Machine-learning estimates, not calculations

With ML-estimated r2SCAN+rVV10, we obtain for a TiAl(001) [P4/mmm]/AgAlTe2(103) [I-42d] junction (remark: this method failed a lab check: work of separation) a separation work of 2.7 J/m^2.

With ML-estimated r2SCAN+rVV10, we obtain for a Bi2Ir2O7(110) [Fd-3m]/Mn5Ge3(10-10) [P63/mcm] junction a separation work of 2.9 J/m^2.

With ML-estimated r2SCAN+rVV10, we obtain for Pb(111) on top of Sr-terminated SrMoO3(001) (remark: this method has passed no lab check, and failed one on pairs that react) an ideal work of separation (W_sep) of 0.7 J/m^2.

With ML-estimated r2SCAN+rVV10, we obtain for a PrN(100) [Fm-3m]/LaAlO3(01-12) [R-3c] junction a separation work of 1.3 J/m^2.

With ML-estimated r2SCAN+rVV10, we obtain for a Hf5Te4(110) [I4/m]/LiZn(100) [Fd-3m] junction a separation work of 1 J/m^2.

Calculations on a ScAl3(111) [Pm-3m]/BaBr2(001) [Pnma] junction with ML-estimated r2SCAN+rVV10 (remark: this method failed a lab check: work of separation) yield a separation work of 0.5 J/m^2.

Calculations on a HfO2(10-1) [P21/c]/KErTe2(10-11) [R-3m] junction with ML-estimated r2SCAN+rVV10 yield a separation work of 0.9 J/m^2.

Calculations on Ta(110) on top of WO2(111) with ML-estimated r2SCAN+rVV10 (remark: this method has passed no lab check, and failed one on pairs that react) yield an ideal work of separation (W_sep) of 3.4 J/m^2.

With ML-estimated r2SCAN+rVV10, we obtain for a Pd2Ge(10-10) [P-62m]/Y2C3(110) [I-43d] junction a separation work of 2.9 J/m^2.

Calculations on a LiPb(11-20) [R-3m]/CdZnTe2(100) [P-4m2] [zincblende (110)] junction with ML-estimated r2SCAN+rVV10 (remark: this method failed a lab check: work of separation) yield a separation work of 0.6 J/m^2.

With ML-estimated r2SCAN+rVV10, we obtain for a FePt(101) [P4/mmm]/Ba2Bi2O5(100) [P21/c] junction (remark: this method failed a lab check: work of separation) a separation work of 1.4 J/m^2.

With ML-estimated r2SCAN+rVV10, we obtain for Pmmn Cu3Sn(001) on I41md TaP(001) a separation work of 3.4 J/m^2.

With ML-estimated r2SCAN+rVV10, we obtain for a Ti2AlN(0001) [P63/mmc]/Li3As(10-10) [P63/mmc] junction (remark: this method failed a lab check: work of separation) a separation work of 1.8 J/m^2.

With ML-estimated r2SCAN+rVV10, we obtain for an InSbS3(001) [Pnma]/YN(100) [Fm-3m] junction a separation work of 0.7 J/m^2.

Calculations on a Mo2N(001) [I41/amd]/MgAg(110) [Pm-3m] junction with ML-estimated r2SCAN+rVV10 yield a separation work of 2.3 J/m^2.

Calculations on Re(0001) on top of β-gallia-type Ga2O3(100) with ML-estimated r2SCAN+rVV10 (remark: this method failed a lab check: a work of adhesion's change between two substrates) yield an ideal work of separation (W_sep) of 1.1 J/m^2.

Calculations on a FeCo(110) [Pm-3m]/NdMg2(110) [Fd-3m] junction with ML-estimated r2SCAN+rVV10 yield a separation work of 2.9 J/m^2.

Calculations on a CaCl2(100) [Pnnm]/CaTa4O11(10-12) [P6322] junction with ML-estimated r2SCAN+rVV10 yield a separation work of 1 J/m^2.

Calculations on Cu(001) on top of ScN(001) with ML-estimated r2SCAN+rVV10 (remark: this method failed its lab check) yield an ideal work of separation (W_sep) of 1.6 J/m^2.

With ML-estimated r2SCAN+rVV10, we obtain for a Na(100) [Im-3m]/Ir2P(100) [Fm-3m] junction a separation work of 1.9 J/m^2.

Calculations on a W2C(111) [Pbcn]/Nb5Se4(110) [I4/m] junction with ML-estimated r2SCAN+rVV10 yield a separation work of 2.6 J/m^2.

Calculations on a PdGe(111) [Pnma]/MgB4(001) [Pnma] junction with ML-estimated r2SCAN+rVV10 (remark: this method failed a lab check: work of separation) yield a separation work of 2.7 J/m^2.

With ML-estimated r2SCAN+rVV10, we obtain for a LaAlO3(10-14) [R-3c]/Rh2O3(001) [Pbcn] junction a separation work of 2.3 J/m^2.

Calculations on a PdCoO2(01-12) [R-3m]/TaN(10-11) [P-62m] junction with ML-estimated r2SCAN+rVV10 yield a separation work of 2.7 J/m^2.

Calculations on Cmcm CaPtO3(110) on Fd-3m Ca2Nb2O7(110) with ML-estimated r2SCAN+rVV10 yield a separation work of 1.1 J/m^2.

With ML-estimated r2SCAN+rVV10, we obtain for a Ca(111) [Fm-3m]/YSi(111) [Cmcm] junction a separation work of 1.5 J/m^2.

With ML-estimated r2SCAN+rVV10, we obtain for a B13C2(01-12) [R-3m]/Co(0001) [P63/mmc] junction a separation work of 4.2 J/m^2.

Calculations on a XeF4(10-2) [P21/c]/Ga2O3(100) [C2/m] junction with ML-estimated r2SCAN+rVV10 yield a separation work of 0.2 J/m^2.

With ML-estimated r2SCAN+rVV10, we obtain for a Na3OCl(110) [Pm-3m]/ZnSe2(110) [Pa-3] junction a separation work of 1 J/m^2.

Calculations on a Ti2AlN(0001) [P63/mmc]/YF3(010) [Pnma] junction with ML-estimated r2SCAN+rVV10 (remark: this method failed a lab check: work of separation) yield a separation work of 1 J/m^2.

Calculations on a MnS(100) [Fm-3m]/MgTe2(100) [Pa-3] junction with ML-estimated r2SCAN+rVV10 yield a separation work of 0.5 J/m^2.

Calculations on TiAl(101) on top of rutile-type GeO2(101) with ML-estimated r2SCAN+rVV10 (remark: this method failed a lab check: a work of adhesion's change between two substrates) yield an ideal work of separation (W_sep) of 5 J/m^2.